Machine-learning estimates, not calculations

| crystal | theory | remark | interfacial work of separation [J m⁻²] |
|---|---|---|---|
| Pb(001) on YTaO4(−111) (M′-fergusonite structure) | estimated r2SCAN+rVV10 | this method failed a lab check: a work of adhesion's change between two substrates | 0.37 |
| Cr$_2$AlC (0001) (P6$_3$/mmc) on TaTe$_4$ (100) (P4/mcc) | estimated r2SCAN+rVV10 | - | 2.1 |
| PtSi (101) (Pnma) on Ru (0001) (P6$_3$/mmc) | estimated r2SCAN+rVV10 | - | 3.74 |
| Sb (0001) (R-3m) on YB$_{12}$ (100) (Fm-3m) | estimated r2SCAN+rVV10 | - | 0.97 |
| La$_2$BiO$_2$ (101) (I4/mmm) on AlInN$_2$ (100) (Pmc2$_1$) [wurtzite (11-20)] | estimated r2SCAN+rVV10 | this method failed a lab check: work of separation | 1.8 |
| ScRh$_3$ (110) (Pm-3m) on Pd (110) (Fm-3m) | estimated r2SCAN+rVV10 | - | 4.9 |
| NiGe (101) (Pnma) on TlBr (110) (Pm-3m) | estimated r2SCAN+rVV10 | this method failed a lab check: work of separation | 0.87 |
| BaZnOS (010) (Cmcm) on SnSe (010) (Cmcm) | estimated r2SCAN+rVV10 | - | 0.37 |
| I4/m Ga2Te5(121) on P21/m HfSe3(001) | estimated r2SCAN+rVV10 | - | 0.24 |
| Ti$_2$O (0001) (P-3m1) on CsPbBr$_3$ (010) (Pnma) | estimated r2SCAN+rVV10 | this method failed a lab check: work of separation | 2.13 |
| Mg$_2$Sn (111) (Fm-3m) on TlBiS$_2$ (0001) (R-3m) | estimated r2SCAN+rVV10 | - | 0.33 |
| W (110) (Im-3m) on CoSn (0001) (P6/mmm) | estimated r2SCAN+rVV10 | - | 5.15 |
| Pnma PbCl2(001) on Cmcm BaZnOS(010) | estimated r2SCAN+rVV10 | - | 0.49 |
| Ti$_2$GaN (0001) (P6$_3$/mmc) on ThGe (100) (Fm-3m) | estimated r2SCAN+rVV10 | - | 3.1 |
| Mg (10-10) (P6$_3$/mmc) on Rb$_2$TeCl$_6$ (100) (Fm-3m) | estimated r2SCAN+rVV10 | this method failed a lab check: work of separation | 0.3 |
| P-3m1 Co2AlSi2(0001) on Pm-3m NiAl(111) | estimated r2SCAN+rVV10 | - | 4.64 |